Estimates for ideal, clean interfaces

| crystal | method | remark | ideal work of separation (W_sep) [J m⁻²] |
|---|---|---|---|
| Ga (111) [Cmce] on a MgCu2 (111) [Fd-3m] substrate | ML-r²SCAN+rVV10 | - | 2.57 |
| HfB2 (0001) [P6/mmm] on an AlGaN2 (100) [Pmc21] [wurtzite (11-20)] substrate | ML-r²SCAN+rVV10 | this method failed a lab check: work of separation | 3.68 |
| FeCo (110) [Pm-3m] on an YGa2 (10-11) [P6/mmm] substrate | ML-r²SCAN+rVV10 | - | 3.18 |
| Nb2C (011) [Pnma] on a Cr3C2 (100) [Pnma] substrate | ML-r²SCAN+rVV10 | - | 4.48 |
| Cr3C (011) [Pnma] on a Bi2GeO5 (110) [Cmc21] substrate | ML-r²SCAN+rVV10 | this method failed a lab check: work of separation | 2.54 |
| I4/m Nb4N5(001) on I4/mmm Na2HgO2(001) | ML-r²SCAN+rVV10 | this method failed a lab check: work of separation | 1.04 |
| Nb2O5 (100) [C2/c] on a RbLuS2 (10-14) [R-3m] substrate | ML-r²SCAN+rVV10 | - | 0.73 |
| C (100) [Fd-3m] on a Ca3Ti2O7 (100) [Cmc21] substrate | ML-r²SCAN+rVV10 | - | 2.02 |
| K2PdCl6 (100) [Fm-3m] on a GeTe (100) [Fm-3m] substrate | ML-r²SCAN+rVV10 | - | 0.18 |
| Ca3PN (110) [Pm-3m] on a Rb2PtCl6 (100) [Fm-3m] substrate | ML-r²SCAN+rVV10 | - | 0.99 |
| Na (100) [Im-3m] on a NaH (100) [Fm-3m] substrate | ML-r²SCAN+rVV10 | this method failed a lab check: work of separation | 0.22 |
| W2C (111) [Pbcn] on a PaN (100) [Fm-3m] substrate | ML-r²SCAN+rVV10 | - | 3.51 |